Compound	Space group	Theory	Result
orthorhombic Co₂Si(100)/cubic C(111) junction, fit 2	-	ML-r²SCAN+rVV10	interfacial dipole shift -2.27 eV
CSiTi₂	No. 11	ML-r2SCAN meta-GGA	vibrational Helmholtz energy A_vib at 1000 K -187 meV atom⁻¹
ScAlCo7SbPt	P63/mmc	ML-r2SCAN meta-GGA	solar absorptance αs (opaque) 38.0 %
Y3Ir	Pnma	ML-r2SCAN meta-GGA	relative change in magnetic moment per unit volumetric strain, (dM/M)/(dV/V) 2.32
Ba₂Bi₄Sn	No. 139	ML-r²SCAN+rVV10	imaginary dielectric function ε2 (interband only) at 1 eV 29.3
O₁₀Ta₂TiU	No. 2	ML-HSE06 hybrid DFT	estimated smallest direct gap 3.98 eV
CsCu₂H₃O₁₀Se₂	No. 12	ML-r2SCAN meta-GGA	splitting between the top valence band and the next same-spin band 0.091 eV
Au₆CuP	No. 123	ML-r2SCAN meta-GGA	reflection dip wavelength λ_dip 466 nm